Within ML-r2SCAN, the (001) face of Ta4Zn5Ge6Rh15 (P4mm, tetragonal) is found to have a work function of 4.42 eV. Within ML-r2SCAN, the neutral C vacancy in Mo6Ni3GaC2 (P21, monoclinic) (under carbon-rich conditions) is found to have a formation energy of 0.99 eV.